Approximate values from a learned model for known or invented materials:

Crystal, Space group, Case, Functional, Remark, Result
RuVO5, "C2/c, No. 15", "neutral vanadium vacancy, μ_V at the V-rich limit", ML-r2SCAN, -, formation energy E_f 10.6 eV
Ta3Nb4B4C4, "Immm, No. 71", -, ML-r2SCAN, -, G 217 GPa
La3Ag2In7, Ama2, -, ML-r2SCAN, -, bulk modulus K 61 GPa
KAsF6, "R-3m, No. 166", arsenic-on-potassium antisite, ML-DD-RSH-CAM, further charges may be stable, acceptor ionization energy (0/-1) 9.1 eV
double-layer Sb2S2O, -, -, ML-r²SCAN+rVV10, this method failed a lab check, separation work 0.35 J m⁻²
GdMgB5O10, "P21/c, No. 14", -, ML-r2SCAN, -, εs 9
ScRuNbO6, "P42nm, No. 102", -, ML-r²SCAN and HSE06, -, εs 44
BiS(NS4), "P212121, No. 19", -, ML-r2SCAN, -, "κL (avg., isotopically pure, 300 K, r2SCAN-BTE) 0.6 W m⁻¹ K⁻¹"
CaB2O4, "P63, No. 173", -, ML-r2SCAN, -, bulk modulus K 143 GPa
BaRa2Sc3O6F3, P21, "(30-1) surface, from the bulk band edges", ML-HSE06, -, IP 5.6 eV
Th3GeO, "Cmcm, No. 63", -, ML-PBEsol, -, bulk resistivity at room temperature 61 micro-ohm cm
58Ta2O5·42Al2O3 glass, -, -, ML-r²SCAN+rVV10, a learned potential made the glass, mass density (ρ) 6.2 g/cm3
Fe(110) on YB2(10−11) (aluminium diboride structure), -, -, ML-r²SCAN+rVV10, this method failed a lab check, work of interfacial separation per unit area 3.4 J m⁻²
"cubic Al (111) on an orthorhombic BaCu2S2 (001) substrate, fit 2", -, -, ML-r²SCAN+rVV10 with HSE06 band edges, this method failed a lab check, φBn 1.3 eV
MgTiVO4, Imma, (101) surface, ML-RPBE, -, ΔE_ads(OH) at the RPBE level -1.6 eV
monolayer MoSSe (Se side down) on IrO2(110), -, -, ML-r²SCAN+rVV10 with HSE06 band edges, this method failed a lab check, φBn 1.7 eV